ML estimates.

Task: estimate the ML-r²SCAN result for orthorhombic Tc3Zn3LaF15 (No. 33).
Answer: shear modulus 26.0 GPa

Task: estimate the ML-r²SCAN result for La4Zn18Co3Ag3Rh (P4/mmm).
Answer: shear modulus 33.1 GPa